Approximate values from a learned model for possibly hypothetical materials (not calculations).

Compound, Symmetry, Case, Functional, Remark, Result
Nb3GaO9, Pmc21, -, ML-r²SCAN, -, mh* 4.6 mₑ
Ag2Mg2F7, P-1, -, ML-r2SCAN+rVV10, -, estimated band-gap energy 0.14 eV
AuAgCa2Sb2, P-4m2, -, ML-r2SCAN+rVV10, -, formation enthalpy -0.84 eV/atom
R3m NiS(11-20) on R-3 CaPdF6(01-12), -, -, ML-r2SCAN+rVV10, this method failed a lab check, interface separation energy 0.61 J/m2
GaCu2LuSr2O7, Ima2, -, ML-r²SCAN, -, shear modulus 62 GPa
PtY4TeS2, P2/m, -, ML-r²SCAN, -, shear modulus 39.6 GPa
Mg3In2Ga2SnI12, P21/m, -, ML-r2SCAN and r2SCAN+rVV10, -, clamped-ion dielectric permittivity ε(∞) 5.29
AlAs0.875Sb0.125/In0.3125Ga0.6875P on GaAs(001), -, -, ML-HSE06 + spin-orbit coupling, this method failed a lab check, conduction band step from the first layer to the second layer 0.19 eV
ZrC6S8, R-3, "neutral vacancy on the sulfur sublattice, S-rich", ML-r2SCAN+rVV10, -, energy of formation 1.67 eV
trigonal SrZn2As2(0001) contacted by hexagonal Ti2AlN(0001), -, -, ML-r2SCAN+rVV10 with HSE06 band edges, this method failed a lab check, electron barrier height 0.31 eV
glassy In0.22Te0.78, -, -, ML-r2SCAN+rVV10, a learned potential made the glass, energy of formation ΔEf -0.12 eV/atom
"glassy SiMgScAlOxNy (Si:Mg:Sc:Al = 60:15:14:11, O:N = 77:23)", -, -, ML-r²SCAN, a learned potential made the glass, per-atom formation energy -2.57 eV/atom